R-3m RbLaO2(0001) on Pna21 CdP2(110)
functional: ML-r2SCAN+rVV10 with HSE06 band edges
barrier height for holes going from RbLaO$_{2}$ to CdP$_{2}$: 0.34 eV

Fd$\bar{3}$m Si(111) with a F$\bar{4}$3m GaAs(100) overlayer, fit 2
functional: ML-r2SCAN+rVV10 with HSE06 band edges
barrier height for holes going from GaAs to Si: 0.08 eV

Fd$\bar{3}$m Si(111) with a Cmcm Sr$_{2}$Ta$_{2}$O$_{7}$(010) overlayer
functional: ML-r2SCAN+rVV10 with HSE06 band edges
barrier height for holes going from Sr$_{2}$Ta$_{2}$O$_{7}$ to Si: -3.50 eV

C2/c MgGeO3(110) on I4/mmm Bi2O2Te(103)
functional: ML-r2SCAN+rVV10 with HSE06 band edges
barrier height for holes going from MgGeO$_{3}$ to Bi$_{2}$O$_{2}$Te: -3.25 eV

P2$_{1}$/c SrNb$_{2}$O$_{6}$(010) with a Pm$\bar{3}$m PbTiO$_{3}$(110) overlayer
functional: ML-r2SCAN+rVV10 with HSE06 band edges
barrier height for holes going from PbTiO$_{3}$ to SrNb$_{2}$O$_{6}$: 1.39 eV

Pna2$_{1}$ MgSiN$_{2}$(100) with a Fm$\bar{3}$m BaO(100) overlayer
functional: ML-r2SCAN+rVV10 with HSE06 band edges
barrier height for holes going from BaO to MgSiN$_{2}$: -0.58 eV

P2$_{1}$2$_{1}$2$_{1}$ Ag$_{2}$SiO$_{3}$(001) with a P4/mbm KAlF$_{4}$(001) overlayer
functional: ML-r2SCAN+rVV10 with HSE06 band edges
barrier height for holes going from KAlF$_{4}$ to Ag$_{2}$SiO$_{3}$: -3.48 eV

R$\bar{3}$m B$_{6}$O(0001) with a P6$_{3}$mc AlN(0001)B overlayer
functional: ML-r2SCAN+rVV10 with HSE06 band edges
barrier height for holes going from AlN to B$_{6}$O: -1.15 eV

I4/mmm Ca$_{4}$P$_{2}$O(001) with a P6$_{3}$/mmc MoS$_{2}$(0001) overlayer
functional: ML-r2SCAN+rVV10 with HSE06 band edges
barrier height for holes going from MoS$_{2}$ to Ca$_{4}$P$_{2}$O: -0.60 eV

P63mc CdS(10-10) on Immm CsS(011)
functional: ML-r2SCAN+rVV10 with HSE06 band edges
barrier height for holes going from CdS to CsS: -1.14 eV

Pm-3m SrTiO3(100) on Fm-3m ThO2(111)
functional: ML-r2SCAN+rVV10 with HSE06 band edges
barrier height for holes going from SrTiO$_{3}$ to ThO$_{2}$: 0.25 eV

R-3c TeO3(01-12) on Fm-3m SrS(100)
functional: ML-r2SCAN+rVV10 with HSE06 band edges
barrier height for holes going from TeO$_{3}$ to SrS: -2.20 eV

P2$_{1}$ HfZrO$_{4}$(10$\bar{2}$) [ferroelectric hafnia (210)] with a Fm$\bar{3}$m CaF$_{2}$(111) overlayer
functional: ML-r2SCAN+rVV10 with HSE06 band edges
barrier height for holes going from CaF$_{2}$ to HfZrO$_{4}$: -2.77 eV

P4$_{2}$/ncm AuBr(001) with a Fm$\bar{3}$m PbSe(100) overlayer
functional: ML-r2SCAN+rVV10 with HSE06 band edges
barrier height for holes going from PbSe to AuBr: 1.38 eV

I$\bar{4}$2m Cu$_{2}$WS$_{4}$(001) with a P$\bar{3}$m1 MgO$_{2}$H$_{2}$(0001) overlayer
functional: ML-r2SCAN+rVV10 with HSE06 band edges
barrier height for holes going from MgO$_{2}$H$_{2}$ to Cu$_{2}$WS$_{4}$: 0.52 eV

P-3m1 Ge2Sb2Te5(0001) on R-3m Ba3P2O8(0001)
functional: ML-r2SCAN+rVV10 with HSE06 band edges
barrier height for holes going from Ge$_{2}$Sb$_{2}$Te$_{5}$ to Ba$_{3}$P$_{2}$O$_{8}$: 1.14 eV